Estimated by a model fitted to DFT

compound, case, functional, result
4H-SiC, complex of Co in place of one Si atom and S on the C site, surrogate HSE06, charge-conserving binding energy for Co_Si(-2) + S_C(+1) → Co_Si–S_C(-1) 2.32 eV
α-quartz SiO2, Sn substituting for Si adjacent to Fe at an interstitial site, ML-HSE06, charge-conserving binding energy for Sn_Si(0) + Fe_i(0) → Sn_Si–Fe_i(0) 0.99 eV
monoclinic HfO2, one Ta atom in place of a host Hf atom with substitutional Sc on the Hf site as its nearest neighbour, ML-estimated HSE06, E_B (neutral) 4.29 eV
diamond cubic Si, nearest-neighbor pair of In on the Si site and Ag in place of one Si atom, estimated HSE06, Fermi-level-dependent binding energy at the conduction band's bottom 0.49 eV